In place of calculations or measurements, all entries below give a machine-learned model's estimate of what the named method would yield. Some random noise has been added.

The estimated HSE06 number for the binding energy (energy released when two neutral defects form a neutral pair) of substitutional Br on the N site with Sb at a site normally held by B as its nearest neighbour in BN (P63/mmc) is 3.90 eV.
The estimated HSE06 neutral-pair binding energy for Zr substituting for Ga adjacent to interstitial Na in zinc-blende GaAs is 0.8 eV.
Within estimated HSE06, the neutral-state binding energy for WS2 (P63/mmc) containing interstitial Fe and the O_S substitutional defect as nearest neighbours comes to about 0.0 eV.
The association energy (energy released on pairing, with all species neutral) obtained with estimated HSE06 for the nearest-neighbour pair of interstitial Ti and Mn at an interstitial site in Si2N2O (Cmc21) is about 2.9 eV.
Result for a defect pair in ZnSe with the Se monovacancy next to the Mo_i defect, estimated HSE06 level, binding energy (cost of moving the two defects far apart, all species neutral): 2.2 eV.
The short answer is that the estimated HSE06 defect-pair binding energy (all species neutral, positive for attraction) for the Zr interstitial paired with the Y_Zr substitutional defect at nearest-neighbour distance in ZrO2 is 5.2 eV.
Based on estimated HSE06, the neutral complex binding energy for the nearest-neighbour configuration of one Cl atom in an interstitial position and vanadium on the In sublattice in InGaAs2 (P-4m2) is estimated at 0.3 eV.
When the O monovacancy and one Ag atom in an interstitial position on neighbouring sites in wurtzite BeO (remark: all defects neutral) is treated with estimated HSE06, the pair binding energy is 5.8 eV.
